Estimates, from a fitted model

For each compound: ML-estimated static relative permittivity; ML-estimated nanoindentation hardness [GPa]; ML-estimated θ_D [kelvins]; ML-estimated fundamental gap [electronvolts]
Pt3Ga2H6O12 9.4 7.1 430 2.64
TlP 20.4 2.23 200 0.41
Y2NiPdO6 14.7 10.5 450 1.59
HgRb6O4 9.0 1.31 170 2.29
B3PrS19Tm6Zn4 14.0 4.56 300 2.69
BeAs2 11.8 6.7 420 1.22
FeNbSiO6 16.4 9.3 550 2.45
Li2SrGeO4 9.5 5.3 490 5.73
Be0.1Ca0.9O 12.3 6.5 640 6.74
TeGeO4 11.1 4.78 300 4.31
CrBi2O4Cl 24.4 3.03 270 1.83
ScPrTe3 21.8 2.10 210 0.49
LuCuO3 13.8 9.7 410 1.48
ScRb3KF7 7.1 1.22 270 9.42
Ba2Sr3Nb4Se15 28.4 1.99 200 1.25
PbCa5O6 21.1 6.0 470 3.98